Output of a DFT surrogate for real and hypothetical materials (not first-principles results)

GaAuSiO5 (P-1, No. 2); ML-r2SCAN; κ_L (avg., isotopically pure, 300 K, r2SCAN-BTE) 9.6 W/mK